Estimated by a model fitted to DFT

ML-r²SCAN+rVV10 run on L12 VIr3(110)/hexagonal NdGa2(0001) stack finished: ideal work of separation (W_sep) = 4.5 J m⁻²